These calculated values have been blurred a little, so none is exact

1. polar orthorhombic HfO2 (Pca2_1), Ti_Hf–C_O pair: approximate HSE06 pair binding energy (> 0 is attractive) for (C_O–Ti_Hf)′′′′ from C_O′′ + Ti_Hf′′ -1.13 eV